Machine-learning estimates for materials that may not exist (not first-principles results):

MnAl2TeS3 (space group P1) | ML-r2SCAN and HSE06 | electronic permittivity 5.13
BaAg2GeS4 (space group C2221) | ML-HSE06 | electronic permittivity 5.62
NiPtO2Cl2 (space group P-1) | ML-r2SCAN+rVV10 | shear modulus 27.2 GPa
PtCoO2 (01-12)/WC (10-10) stack | ML-r2SCAN+rVV10 (remark: this method failed a lab check) | work of separation 2.97 J/m²